Approximate values: calculated results with some random noise added.

Property: mean segregation energy ΔE_seg per point defect; system: the Ru grain boundary on (10-12) with interstitial hole 2 occupied by S; approximate LDA (VASP, on a learned potential's structure, mesh ang: 32) value: -1.6 eV.
According to approximate r2SCAN (Ansatz, on a learned potential's structure, coarse mesh), the mean segregation energy ΔE_seg per point defect for a (10-13) grain boundary in Ru with C in hole 1 and S for its roomy atom equals -1.09 eV.
The short answer is that the approximate r2SCAN meta-GGA mean segregation energy ΔE_seg per point defect for a Σ5(310) grain boundary in Co, second form, with H in hole 1 and Si in hole 2 and Si in hole 3 and F for its roomy atom is about -0.78 eV.
In the case of the Ir Σ11(113) GB with P substituted at its most open site, the mean segregation energy ΔE_seg per point defect from approximate r2SCAN (VASP, on a learned potential's structure, coarse mesh) is -1.3 eV.
If approximate r2SCAN (Ansatz, on a learned potential's structure, mesh ang: 32) is used for a Σ5(210) grain boundary in Ir with Cl for its tight atom, the resulting mean segregation energy ΔE_seg per point defect is -1.10 eV.
The mean segregation energy ΔE_seg per point defect obtained with approximate HSE06 (Ansatz, on a learned potential's structure, coarse mesh) for a Σ13(510) Mo grain boundary with C substituted at the tight site is -1.31 eV.
In the case of the Mo Σ5(310) grain boundary with substitutional S at the tight site, the mean segregation energy ΔE_seg per point defect from approximate r2SCAN (Ansatz, relaxing) is -2.64 eV.
The approximate r2SCAN meta-GGA data give the mean segregation energy ΔE_seg per point defect for a Σ13(134) grain boundary in Mo with a vacancy at the tight site in a 2-fold supercell as -0.2 eV.
Result for a Σ5(210) grain boundary in Rh with Cl for its roomy atom, approximate r2SCAN meta-GGA level, mean segregation energy ΔE_seg per point defect: -2.49 eV.
Modelling a (20-21) grain boundary in Ru with O at interstitial site 1, H at interstitial site 3 and substitutional Cl at the expanded site with approximate r2SCAN meta-GGA, one finds that the mean segregation energy ΔE_seg per point defect is -0.9 eV.
